Task: estimate the ML-r2SCAN result for Y2AgMg3 in P4/mmm.
Answer: lowest Drude plasma frequency 3.21 eV

Task: estimate the ML-r2SCAN+rVV10 result for C24H24I2O2Si2 in P-1.
Answer: hole DOS mass m_dh 5.8 m_e